Machine-learning estimates, not calculations

| Compound | Space group | Case | Theory | Result |
|---|---|---|---|---|
| monoclinic HfO2 | P21/c | P on O's site next to Sn on Hf's site | ML-estimated HSE06 hybrid DFT | binding energy (positive if they attract) (P_O(-1) + Sn_Hf(0) → P_O–Sn_Hf(-1)) 0.83 eV |
| wurtzite AlN | - | defect pair of interstitial Co and a Hf dopant on an Al site | ML-HSE06 hybrid DFT | binding energy (positive if they attract) (Hf_Al(+1) + Co_i(+1) → Hf_Al–Co_i(+2)) -0.41 eV |
| α-Al2O3 | R-3c | Fe on Al's site next to Sc on Al's site | ML-estimated HSE06 hybrid DFT | binding energy (positive if they attract) (Fe_Al(-2) + Sc_Al(0) → Fe_Al–Sc_Al(-2)) 0.5 eV |
| wurtzite GaN | - | defect pair of a Te dopant on a N site and a S dopant on a N site | ML-HSE06 hybrid DFT | binding energy (positive if they attract) (between neutral defects) -0.39 eV |
| 4H-SiC | - | defect pair of a Pt dopant on a Si site and an As dopant on a Si site | estimated HSE06 hybrid DFT | binding energy (positive if they attract) (between neutral defects) 2.17 eV |